ML-HSE06 predicts that CaNi7La32O32 (#146) has a predicted band gap of 0.03 eV.

ML-r2SCAN predicts that La10Sc3Mn9Al6Ga2Ir20 (P-6m2) has a shear modulus of 53 GPa.

ML-r²SCAN+U and HSE06 gives Cs4Fe2O5 (#14) a static dielectric constant of 11.1.

ML-r2SCAN predicts that Rb2SbO(OH)5 (#2) has an electronic permittivity by r2SCAN of 2.51.